Estimates for ideal, clean interfaces

| Compound | Method | Remark | Work of separation [J/m²] |
|---|---|---|---|
| C2/m As2Te3(100) on P-3m1 AgScSe2(10-10) | estimated r2SCAN+rVV10 | - | 0.35 |
| Fm-3m CoO(100) on Fm-3m LaN(100) | estimated r2SCAN+rVV10 | - | 1.24 |
| Nb4N5(001) on top of LaPb3(100) | estimated r2SCAN+rVV10 | - | 2.03 |
| MgAu(100) on top of Nb(110) | estimated r2SCAN+rVV10 | - | 3.2 |
| Pd3Te2(010) on top of ThTe(111) | estimated r2SCAN+rVV10 | - | 2.95 |
| Au(001)–MoO2(100) (tugarinovite type) interface | estimated r2SCAN+rVV10 | this method has passed no lab check, and failed one on pairs that react | 1.15 |
| Ta2Ni(211) on top of cubic NbN(100) | estimated r2SCAN+rVV10 | - | 3.39 |
| PtGe(001) on top of Cu2SnTe3(010) | estimated r2SCAN+rVV10 | - | 1.08 |
| I4/mmm MoSi2(101) on P63/mmc Ru(0001) | estimated r2SCAN+rVV10 | - | 4.57 |
| Fm-3m Pt(100) on P2/c GdTaO4(001) | estimated r2SCAN+rVV10 | this method failed a lab check: work of separation | 1.29 |
| SrPd2(111) on top of TiSi2(001) [Fddd] | estimated r2SCAN+rVV10 | - | 2.31 |
| Fm-3m Rh(110) on Pm-3m HoTl(110) | estimated r2SCAN+rVV10 | - | 4.47 |
| TbAs(100) on top of Hf(0001) | estimated r2SCAN+rVV10 | - | 2.48 |
| Ag2GeS3(100) on top of Cs2HgO2(110) | estimated r2SCAN+rVV10 | - | 0.47 |
| TiTc(100) on top of CaCrO4(110) | estimated r2SCAN+rVV10 | this method failed a lab check: work of separation | 2.31 |
| Sr(001)–TaSi2(11−21) (C40 type) interface | estimated r2SCAN+rVV10 | this method has passed no lab check, and failed one on pairs that react | 1.6 |
| Fd-3m ZrW2(100) on Pm-3m ThTe(100) | estimated r2SCAN+rVV10 | - | 4.15 |
| Sn(100)–PbF2(111) (fluorite type) interface | estimated r2SCAN+rVV10 | this method failed a lab check: a work of adhesion's change between two substrates | 0.44 |
| P2/c ZnWO4(110) on Pnma SrIn2O4(100) | estimated r2SCAN+rVV10 | - | 2.18 |
| V(110)–Ta2B(101) (CuAl2 type) interface | estimated r2SCAN+rVV10 | this method has passed no lab check, and failed one on pairs that react | 5.05 |
| InGaAs2(100) [zincblende (110)] on top of BaZnO2(01-12) | estimated r2SCAN+rVV10 | - | 1.06 |
| Ga(111) on top of TaP(103) | estimated r2SCAN+rVV10 | - | 1.69 |
| YNi2(111) on top of PrH2(111) | estimated r2SCAN+rVV10 | - | 1.96 |
| YSi(001) on top of hexagonal CdS(10-10) | estimated r2SCAN+rVV10 | this method failed a lab check: work of separation | 1.17 |